# Predictions of a model fitted to DFT

ML-r2SCAN meta-GGA run on Lu4Hf3Ge4Ir (I4/mmm) (remark: without LO-TO splitting) finished: highest-frequency Γ mode without LO–TO splitting = 229 cm-1
ML-r2SCAN meta-GGA run on Ga6MoO12 (R-3) (remark: without LO-TO splitting) finished: highest-frequency Γ mode without LO–TO splitting = 843 cm-1
ML-HSE06 hybrid DFT run on Si2OP2 (Cmc2_1) (remark: without LO-TO splitting) finished: highest-frequency Γ mode without LO–TO splitting = 838 cm-1
ML-r2SCAN meta-GGA run on LaAlWO6 (P312) (remark: without LO-TO splitting) finished: highest-frequency Γ mode without LO–TO splitting = 815 cm-1
ML-r2SCAN meta-GGA run on FeGaAl2 (P4_2/mnm) (remark: without LO-TO splitting) finished: highest-frequency Γ mode without LO–TO splitting = 447 cm-1
ML-r²SCAN+rVV10 run on Ag2S (P31m) (remark: without LO-TO splitting) finished: highest-frequency Γ mode without LO–TO splitting = 273 cm-1
ML-r2SCAN meta-GGA run on BaSrTi2O6 (Amm2) (remark: without LO-TO splitting) finished: highest-frequency Γ mode without LO–TO splitting = 750 cm-1
ML-r²SCAN+U run on CoSnTa2O8 (Cmmm) (remark: without LO-TO splitting) finished: highest-frequency Γ mode without LO–TO splitting = 855 cm-1
ML-r²SCAN+rVV10 run on SrCaAgSb (F-43m) (remark: without LO-TO splitting) finished: highest-frequency Γ mode without LO–TO splitting = 151 cm-1
ML-r²SCAN+rVV10 run on Sr2MgAg2S4 (C2/m) (remark: without LO-TO splitting) finished: highest-frequency Γ mode without LO–TO splitting = 315 cm-1
ML-r²SCAN+U run on Mg3Ni8Ge3O20 (Cc) (remark: without LO-TO splitting) finished: highest-frequency Γ mode without LO–TO splitting = 754 cm-1
ML-r2SCAN meta-GGA run on K2ZnO2 (Ibam) (remark: without LO-TO splitting) finished: highest-frequency Γ mode without LO–TO splitting = 507 cm-1